# Values estimated by a neural network for possibly hypothetical materials

- CaSc2Te4 (Imma): ML-HSE06 high-frequency dielectric constant ε∞ 8.5